None of the values below was calculated or measured; each is a machine-learned estimate of what the named method would yield. Some random noise has been added.

For the As-on-O substitution directly beside an extra Cu atom between lattice sites in ZnO, ML-HSE06 gives the pair binding strength (energy by which the neutral pair lies below its separate neutral constituents) as about 2.2 eV.
The ML-HSE06 binding energy (drop in energy from two distant neutral defects to one neutral pair) for a vacant Si site and the Li-on-Zr substitution side by side in ZrSiO4 is about 4.3 eV.
The predicted neutral-pair binding energy (positive when the pair is more stable than its separate neutral parts) for the nearest-neighbour pair of a single Cd atom replacing Ti and an interstitial Ag atom in tetragonal SrTiO3, using ML-HSE06, is 3.52 eV.
For substitutional N on the O site and the Se-on-O substitution on neighbouring sites in fluorite CeO2 (remark: all defects neutral), the pairwise binding energy expected from ML-HSE06 is 0.1 eV.
Within the ML-HSE06 approximation, the binding energy (energy released when two neutral defects form a neutral pair) for substitutional vanadium on the Zn site with C substituting for Te as its nearest neighbour in ZnTe takes the value 3.27 eV.
Estimated binding energy (neutral pair relative to its separate neutral parts, positive if bound) for an extra Zr atom between lattice sites next to one N atom in an interstitial position in zinc-blende CdTe (ML-HSE06): 4.67 eV.
At the ML-HSE06 level, the association energy (energy released on pairing, with all species neutral) for a complex of Ti at an interstitial site and a single C interstitial at nearest-neighbour separation in bixbyite Sc2O3 is 4.0 eV.
We consider the Zr_In substitutional defect in the first coordination shell of an extra Pt atom between lattice sites in In0.5Ga0.5As, with In and Ga in alternate (001) planes (the real alloy is mostly random), for which the ML-HSE06 pair binding energy (neutral charge states, negative if unbound) is 0.8 eV.
Within the ML-HSE06 approximation, the binding energy (neutral pair relative to its separate neutral parts, positive if bound) for the nearest-neighbour pair of S at an interstitial site and As on the Sb sublattice in zinc-blende GaSb takes the value 0.5 eV.
Going by ML-HSE06, the binding energy (neutral pair relative to its separate neutral parts, positive if bound) for a pair of adjacent defects in In2O3 comprising Li on the In sublattice and Au on the In sublattice should be 1.6 eV.
Q: What is the ML-HSE06 defect binding energy (pair and separate parts all uncharged, positive means bound) for rutile SnO2 with the Y-on-Sn substitution sitting right next to substitutional H on the O site? A: about 0.7 eV.
The ML-HSE06 data give the defect-pair binding energy (all species neutral, positive for attraction) for a pair of adjacent defects in TiO2 (I41/amd) comprising a single B interstitial and Sb on the O sublattice as about 1.07 eV.
At the ML-HSE06 level, the pairwise binding energy for P at a site normally held by S directly beside substitutional Ga on the W site in bulk 2H-WS2 (remark: all defects neutral) is 0.0 eV.
In the ML-HSE06 description of a single Se atom replacing N with C on the N sublattice as its nearest neighbour in wurtzite AlN (remark: all defects neutral), the pairwise binding energy is 4.7 eV.
